Properties predicted by machine learning for materials that may not exist (not calculations):

ML-DFT (r2SCAN) run on IrCu5Al6 in Immm finished: E_form (SOC) = -0.3 eV/atom
ML-DFT (r2SCAN) run on Rb3BaPb2F9 in P-3m1 finished: E_form (SOC) = -2.9 eV/atom